Approximate values: calculated results with some random noise added.

With approximate HSE06 hybrid DFT, the binding energy Eb for Fermi energy at mid-gap (positive means attraction) for a substitutional C impurity at the N site paired with a Ga-site vacancy in wurtzite gallium nitride (remark: C_N–v_Ga(+2) can rearrange into a lower defect; C_N–v_Ga can rearrange into a lower defect) is 1.6 eV.
Based on approximate HSE06 hybrid DFT, the binding energy Eb for neutral defects (positive means attraction) for a substitutional Mg impurity at the In site paired with a substitutional Zn impurity at the In site in bixbyite indium oxide is estimated at about 1.6 eV.
With approximate HSE06 hybrid DFT, the transfer energy from bulk Si to bulk Si₀.₅Ge₀.₅ for Cu as an interstitial at the interface of Si0.5Ge0.5 on Si(111) (1.95×10¹⁴ per cm²) (remark: another sort of site lies lower; the alloy is an ordered stand-in) is about 0.25 eV.
The short answer is that the approximate HSE06 hybrid DFT double donor level (2+/1+) above Ev for a substitutional Zn impurity at the Cu site paired with a substitutional Zn impurity at the Cu site in cuprous oxide (No. 224) is about 0.7 eV.
Question: For a Σ13(320) grain boundary in Ir with substitutional S at the loose site, what is the E_seg per defect in approximate r2SCAN meta-GGA? Answer: -2.6 eV.
We consider the cubic Si(110)/cubic AlSb(110) interface, for which the approximate r2SCAN+rVV10 with HSE06 band edges valence band discontinuity ΔEv (positive if higher in Si) is -0.29 eV.
With exchange and correlation described by approximate r2SCAN+rVV10 with HSE06 band edges, the valence band discontinuity ΔEv (positive if higher in SnO₂) for P42/mnm SnO2(110) on I4/mmm Li2CN2(100) is -1.85 eV.
This section concerns Si on Al's site next to Y on Al's site in alpha-Al2O3 (R-3c), whose binding energy Eb for neutral defects (positive means attraction) in approximate HSE06 hybrid DFT is about 0.52 eV.
If you need the ΔΦBn for B for Si in plane 3 (site 2, with 4 Si as neighbours) at a contact of amorphous Ni0.50Si0.50 on Si, sample 1, approximate r2SCAN (VASP, relaxed, k points: 4) gives 0.6 eV.
Approximate r2SCAN meta-GGA | a substitutional Ti impurity at the Ga site paired with an O interstitial in β-gallium oxide (No. 12) | metastable donor level (1+/0) above Ev | 1.21 eV
The predicted valence band discontinuity ΔEv (positive if higher in BiTeI) for LaOBr on BiTeI (remark: this method failed a lab check: barrier for holes), using approximate r2SCAN+rVV10 with HSE06 band edges, is 1.54 eV.
Here the segregation energy at the most favourable site for a solid solution of potassium in platinum at a temperature of 800 K is given by approximate r2SCAN meta-GGA as -2.8 eV.
The valence band discontinuity ΔEv (positive if higher in PtSeS) for 1L-ZrSeS/1L-PtSeS (remark: this method failed a lab check: barrier for holes), according to approximate r2SCAN+rVV10 with HSE06 band edges, is about -0.31 eV.
The approximate r2SCAN meta-GGA data give the 3D migration barrier for N interstitial migration in zinc-blende boron arsenide (No. 216, +1 charge state) as 1.5 eV.
Estimated conduction band discontinuity ΔEc (positive if higher in CuAlO₂) for the rhombohedral CuAlO₂(01-12)/rhombohedral RbErO₂(0001) interface (remark: 4f levels left out) (approximate r2SCAN+rVV10 with HSE06 band edges): about -4.43 eV.
